# Learned estimates of DFT results (not calculations)

- glassy Al$_{0.66}$Te$_{0.31}$Mg$_{0.03}$O$_{1.64}$: an ML model of a learned potential ρ$_{mass}$ 3.74 g/cm^3
- amorphous La41Zn31Si21Ta7 oxide: an ML model of a learned potential ρ$_{mass}$ 5.28 g/cm^3
- glassy As$_{15}$Ge$_{16}$S$_{13}$Te$_{56}$: an ML model of a learned potential ρ$_{mass}$ 4.93 g/cm^3
- glassy Ge$_{0.69}$Ti$_{0.25}$Sc$_{0.06}$O$_{1.97}$: an ML model of a learned potential ρ$_{mass}$ 3.47 g/cm^3
- glassy Y$_{0.52}$La$_{0.32}$Si$_{0.16}$O$_{1.58}$: an ML model of a learned potential ρ$_{mass}$ 5.13 g/cm^3
- glassy Si$_{0.7}$Ta$_{0.24}$Al$_{0.06}$O$_{x}$N$_{y}$ (N/(N+O) = 0.28): an ML model of a learned potential ρ$_{mass}$ 3.88 g/cm^3
- amorphous As50Ge27Te23: an ML model of a learned potential ρ$_{mass}$ 5.02 g/cm^3
- glassy Al$_{0.61}$Si$_{0.3}$Sr$_{0.09}$O$_{x}$N$_{y}$ (N/(N+O) = 0.12): an ML model of a learned potential ρ$_{mass}$ 2.95 g/cm^3
- glassy As$_{21}$Sb$_{10}$Se$_{9}$Si$_{12}$Te$_{48}$: an ML model of a learned potential ρ$_{mass}$ 4.94 g/cm^3
- glassy Sr$_{0.5}$Al$_{0.28}$Ta$_{0.17}$Si$_{0.05}$O$_{1.445}$: an ML model of a learned potential ρ$_{mass}$ 4.67 g/cm^3
- glassy Ti$_{0.56}$Si$_{0.44}$O$_{x}$N$_{y}$ (N/(N+O) = 0.06): an ML model of a learned potential ρ$_{mass}$ 3.20 g/cm^3
- amorphous Si55Al45 oxynitride with 7% N: an ML model of a learned potential ρ$_{mass}$ 2.53 g/cm^3
- glassy Ta$_{0.59}$Sc$_{0.31}$Si$_{0.1}$O$_{2.14}$: an ML model of a learned potential ρ$_{mass}$ 5.80 g/cm^3
- glassy Si$_{0.69}$Ti$_{0.28}$Y$_{0.03}$O$_{x}$N$_{y}$ (N/(N+O) = 0.34): an ML model of a learned potential ρ$_{mass}$ 3.03 g/cm^3
- glassy As$_{25}$Ge$_{32}$Se$_{43}$: an ML model of a learned potential ρ$_{mass}$ 4.49 g/cm^3
- amorphous La45Si38Al12Sc5 oxide: an ML model of a learned potential ρ$_{mass}$ 4.50 g/cm^3